Estimated by a model fitted to DFT

Crystal	Symmetry	System	Functional	Remark	0/-1 thermodynamic level (from VBM) [eV]
monoclinic HfO2	P21/c	Fe on the Hf sublattice with Cu on the Hf sublattice as its nearest neighbour	estimated HSE06	shallow levels aren't counted	0.99